Calculated results with some random noise added

We ran approximate DFT-r2SCAN on As migration by the interstitial mechanism in GaN (P63mc) (wurtzite, charge -1) (remark: In r2SCAN a form with the displaced host atom further from the guest, or the host further rearranged, lies up to 0.3 eV below the lowest compact form) and found that its migration barrier in the (0 0 1) plane is 1.55 eV.
We ran approximate DFT-r2SCAN on Si_i migration in BAs (F-43m) (zinc-blende, doubly positive) (remark: In r2SCAN a form with the displaced host atom further from the guest, or the host further rearranged, lies up to 0.8 eV below the lowest compact form) and found that its E_mig for 3D diffusion is 1.47 eV.
When V_Ca-mediated Ga_Ca diffusion in CaF2 (Fm-3m) (fluorite-type, singly negative) is calculated with approximate DFT-r2SCAN, the E_mig for 3D diffusion is 1.77 eV.
When Fe_i migration in CdTe (F-43m) (zinc-blende, singly positive, unpaired electrons: 3) is calculated with approximate DFT-r2SCAN (remark: The search reached its limit of time before it had tried every likely hop, so a lower path is likelier than usual), the E_mig for 3D diffusion is 0.18 eV.
We ran approximate DFT-r2SCAN on Ta_i migration in ZnTe (F-43m) (zinc-blende, doubly positive, unpaired electrons: 3) (remark: The search reached its limit of time before it had tried every likely hop, so a lower path is likelier than usual; If the spin changes on the way, to 1 unpaired electrons, the barrier in r2SCAN could be as low as 1.74 eV) and found that its E_mig for 3D diffusion is 1.49 eV.
When V_N-mediated S_N diffusion in Si3N4 (P63/m) (β-phase, doubly positive) is calculated with approximate DFT-r2SCAN, the E_mig for 3D diffusion is 4.62 eV.
We ran approximate DFT-HSE06 on Ar migration by the interstitial mechanism in MoS2 (P63/mmc) (bulk 2H, charge 0) (remark: r2SCAN's barrier changed by -0.35 eV from the smaller supercell to the larger, so it may not be converged in the cell's size) and found that its migration barrier in the (0 0 1) plane is 1.05 eV.
We ran approximate DFT-r2SCAN on V_O-mediated F_O diffusion in HfO2 (Pca21) (polar orthorhombic, triply positive) (remark: The guest and the vacancy have formal charges of one sign, so they may repel, and be kept together only by the definition) and found that its Em along [0 0 1] is 0.59 eV.